These calculated values have been blurred a little, so none is exact

Crystal; Case; Theory; Remark; -3/-4 charge-state transition energy above the VBM [eV]
monoclinic HfO2; complex of Mg substituting for Hf and a single Si atom replacing Hf at nearest-neighbour separation; approximate HSE06; "some electrons of Mg_Hf–Si_Hf(-3) may be the host's own; some electrons of Mg_Hf–Si_Hf(-4) may be the host's own; Mg_Hf–Si_Hf(-4) may not be converged"; 5.96